Values estimated by a neural network for materials that may not exist (not simulated directly)

| crystal | theory | remark | electron barrier [eV] |
|---|---|---|---|
| ErH2 in contact with AlGaAs2(001) | ML-r²SCAN with HSE06 band edges | this method failed a lab check; 4f levels left out | 0.56 |
| Mg3La in contact with SiGe(110) | ML-r²SCAN with HSE06 band edges | this method failed a lab check | 0.62 |
| Ni2In on Ge(110) | ML-r²SCAN with HSE06 band edges | this method failed a lab check | 0.59 |
| MgAg in contact with AlGaSb2(001) | ML-r²SCAN with HSE06 band edges | this method failed a lab check | 0.36 |
| MoRh3 in contact with β-Ga2O3(100) | ML-r²SCAN with HSE06 band edges | this method failed a lab check | 0.64 |
| Hf4CuSi4 in contact with GaAs(001) | ML-r²SCAN with HSE06 band edges | this method failed a lab check | 0.56 |
| MnSi in contact with diamond(111) | ML-r²SCAN with HSE06 band edges | this method failed a lab check | 4.28 |
| Ti3Rh5 in contact with CdTe(001) | ML-r²SCAN with HSE06 band edges | this method failed a lab check | 0.54 |